La4As2P (space group Cmcm) | ML-r2SCAN+rVV10 | ρ 5.79 g/cc
C14H24Ag2F4O4Se4 (space group P-1) | ML-r2SCAN+rVV10 | elastic stiffness constant C33 24 GPa
LiScP4O12 (space group P-1) | ML-DFT-r2SCAN | DOS effective mass m_d* of the conduction band 11.5 m0
Pu3NpRb4Se8 (space group R-3m) | ML-r2SCAN+rVV10 shifted to the HSE06 gap | index of refraction at 589 nm for light polarized perpendicular to the c-axis 2.77
Au2Cu4Pt3 (space group C2/m) | ML-DFT-r2SCAN | imaginary part of the interband dielectric function at 3 eV 10.7
In5AgSe8 (space group P-42m) | ML-r2SCAN+rVV10 | m_h (∥ ab) 0.82 m0
Mg3Al6Ge4Pd6Pt3 (space group Pmn21) | ML-DFT-r2SCAN | negative of the ratio of the real to the imaginary part of the permittivity at 633 nm 0.25
RuSrGe3 (space group I4mm) | ML-DFT-r2SCAN | negative of the ratio of the real to the imaginary part of the permittivity at 633 nm 0.52
AuSbP2Te6 (space group R-3) | ML-DD-r2SCANH with spin-orbit coupling | DD-r²SCANH direct–fundamental gap difference E_g,dir − E_g 0.104 eV
Ti4Ba3Si2 (101) surface (space group C2/m) | ML-DFT-r2SCAN | scalar surface stress ½ Tr f (positive if tensile) 0.47 N/m
Ag3Y4Ce2Na3S12 (space group Pc) | ML-r2SCAN shifted to the HSE06 gap | E_onset (direct absorption, α = 1/μm) 3.12 eV
MgCd4O5 (space group I-4) | ML-DFT-HSE06 | refractive index n 2.04
Al4Zr2TiSc (space group Pmm2) | ML-DFT-r2SCAN | reflectance at a wavelength of 633 nm 52.1 %
InAc3Se6 (space group Cmc21), for T = 300 K | ML-DFT-r2SCAN | ω at 50% κ_ph accumulation 26.7 cm-1
HgSe (mercury selenide) (space group P3221), (10-12) surface plane, from the bulk band edges | ML-r2SCAN+rVV10 | E_vac − E_CBM 4.67 eV
ReLaBa2S6 (space group Fm-3m) | ML-DFT-r2SCAN | elastic stiffness constant C11 123 GPa